Surrogate-model predictions

| Crystal | Functional | Remark | Work of separation [J/m²] |
|---|---|---|---|
| Ta2C(01-11)/Ho(10-11) stack | ML-estimated r²SCAN+rVV10 | - | 3.09 |
| Ni3Sn4(001)/NiAl(111) stack | ML-estimated r²SCAN+rVV10 | - | 2.64 |
| P4/mmm TiAl(001) on R-3m CuGaO2(01-12) | ML-estimated r²SCAN+rVV10 | this method failed a lab check: work of separation | 3.07 |
| V5Si3(100)/Cr3Si(100) stack | ML-estimated r²SCAN+rVV10 | - | 5.41 |
| P213 RuGe(100) on P-4m2 CdZnTe2(100) [zincblende (110)] | ML-estimated r²SCAN+rVV10 | - | 0.97 |
| PtAl(110)/PbS(110) stack | ML-estimated r²SCAN+rVV10 | this method failed a lab check: work of separation | 1.35 |
| TiRu(100)/AgI(110) stack | ML-estimated r²SCAN+rVV10 | this method failed a lab check: work of separation | 1.7 |
| Pm-3m K3OI(100) on Immm K2PtS2(011) | ML-estimated r²SCAN+rVV10 | - | 0.44 |
| Pm-3m TbHg(111) on Pm-3m ZrRu(110) | ML-estimated r²SCAN+rVV10 | - | 2.96 |
| TaGe2(10-11)/orthorhombic BiVO4(010) stack | ML-estimated r²SCAN+rVV10 | this method failed a lab check: work of separation | 0.93 |
| Ta(100)/PtO2(100) stack | ML-estimated r²SCAN+rVV10 | this method failed a lab check: work of separation | 5.34 |
| I4/mcm Fe2B(001) on R-3c Ga2O3(01-12) | ML-estimated r²SCAN+rVV10 | this method failed a lab check: work of separation | 2.42 |
| F-43m SiC(100) on Pm-3m Na3OCl(110) | ML-estimated r²SCAN+rVV10 | - | 0.6 |
| RuSi(100)/AgScO2(01-12) stack | ML-estimated r²SCAN+rVV10 | - | 1.71 |
| KDyS2(10-14)/MoSe2(0001) stack | ML-estimated r²SCAN+rVV10 | - | 0.34 |
| FeAl3Si2(110)/TiSi2(010) (Fddd) stack | ML-estimated r²SCAN+rVV10 | - | 2.66 |